Estimated by a model fitted to DFT

estimated HSE06 gives Si on C's site next to a vacancy of Si in 4H-SiC (P63mc) a pair binding energy (energy released on pairing) for Si$_{C}^{0}$ + v$_{Si}^{-2}$ ⇌ (Si$_{C}$–v$_{Si}$)$^{-2}$ of 2.52 eV.

ML-predicted HSE06 predicts that Lu on Hf's site next to Si on O's site in monoclinic HfO2 (P21/c) has a pair binding energy (energy released on pairing) for Lu$_{Hf}^{-1}$ + Si$_{O}^{-1}$ ⇌ (Lu$_{Hf}$–Si$_{O}$)$^{-2}$ of -0.1 eV.

ML-predicted HSE06 predicts that the (Mg$_{Al}$ + Se$_{O}$) complex in α-alumina has a pair binding energy (energy released on pairing) for neutral pair from neutral constituents of 1.97 eV.

ML-estimated HSE06 predicts that the (Ag$_{Si}$ + Se$_{Si}$) complex in silicon (Si) has a pair binding energy (energy released on pairing) for neutral pair from neutral constituents of 2.24 eV.

ML-predicted HSE06 predicts that Zn on Ga's site next to interstitial Fe in wurtzite GaN (P63mc) has a pair binding energy (energy released on pairing) for Zn$_{Ga}^{0}$ + Fe$_{i}^{+2}$ ⇌ (Zn$_{Ga}$–Fe$_{i}$)$^{+2}$ of 1.64 eV.